Estimated by a model fitted to DFT

The (Ti_Ga + F_i) complex in β-gallia (space group C2/m) was studied in estimated HSE (remark: shallow levels aren't counted), where its transition level above valence band (0/-1) equals 4.05 eV.